Learned estimates of DFT results for possibly hypothetical materials:

ML-r2SCAN+rVV10 gives the (21-30) surface of Ba3ScNbTeS3 in P-3 a surface energy per unit area of 0.62 J/m².
ML-r2SCAN+rVV10 predicts that the (110) surface of Sc3Te9I21Br2 in C2221 has a surface energy per unit area of 0.16 J/m².